Ba3Hf2Sn12Pt3 intermetallic (P4/m, #83), (121) face by an ML model of the study of adsorption in HSE06 (starting from r²SCAN's structures) → CO adsorption energy (HSE06) -1.27 eV